A: the Lu-Mn compound LuMn has an ML-estimated formation enthalpy of -0.03 eV/atom.
A: the dysprosium selenide DySe has an ML-estimated formation enthalpy of -2.0 eV/atom.